Estimates for ideal, clean interfaces

{"compound": "tetragonal TaAs (001)/orthorhombic Mo2C (111)", "method": "ML-predicted r²SCAN+rVV10", "work of separation [J m⁻²]": 4.55}
{"compound": "hexagonal Co (10-11)/trigonal Sc2C (0001)", "method": "ML-predicted r²SCAN+rVV10", "work of separation [J m⁻²]": 3.53}
{"compound": "hexagonal ZrB2 (10-11)/tetragonal MgF2 (110)", "method": "ML-predicted r²SCAN+rVV10", "remark": "this method failed a lab check: work of separation", "work of separation [J m⁻²]": 0.65}
{"compound": "cubic SrZrO3 (110)/tetragonal AgInS2 (110)", "method": "ML-predicted r²SCAN+rVV10", "work of separation [J m⁻²]": 1.12}
{"compound": "orthorhombic YF3 (101)/rhombohedral YOF (0001)", "method": "ML-predicted r²SCAN+rVV10", "work of separation [J m⁻²]": 0.82}
{"compound": "Na2O (111) with a Ca (001) overlayer", "method": "ML-predicted r²SCAN+rVV10", "remark": "this method failed a lab check: a work of adhesion's change between two substrates", "work of separation [J m⁻²]": 0.42}
{"compound": "tetragonal CoPt (100)/cubic LiF (100)", "method": "ML-predicted r²SCAN+rVV10", "remark": "this method failed a lab check: work of separation", "work of separation [J m⁻²]": 0.81}
{"compound": "hexagonal Tm (0001)/orthorhombic CsS (011)", "method": "ML-predicted r²SCAN+rVV10", "remark": "this method failed a lab check: work of separation", "work of separation [J m⁻²]": 1.33}
{"compound": "cubic TmTl (110)/tetragonal ZnGeP2 (100)", "method": "ML-predicted r²SCAN+rVV10", "remark": "this method failed a lab check: work of separation", "work of separation [J m⁻²]": 2.04}
{"compound": "hexagonal MnAs (10-10)/cubic TiRu (110)", "method": "ML-predicted r²SCAN+rVV10", "work of separation [J m⁻²]": 2.82}
{"compound": "tetragonal AgGaTe2 (110)/tetragonal HfSiO4 (110)", "method": "ML-predicted r²SCAN+rVV10", "work of separation [J m⁻²]": 0.37}
{"compound": "tetragonal SrGa4 (112)/monoclinic Cu2GeS3 (010)", "method": "ML-predicted r²SCAN+rVV10", "remark": "this method failed a lab check: work of separation", "work of separation [J m⁻²]": 1.06}